Machine-learning estimates for possibly hypothetical materials

The (011) face of ZnCrO4 (zinc chromate) [Cmcm] was studied in ML-DFT (r2SCAN), where its surface energy equals 0.44 J m⁻².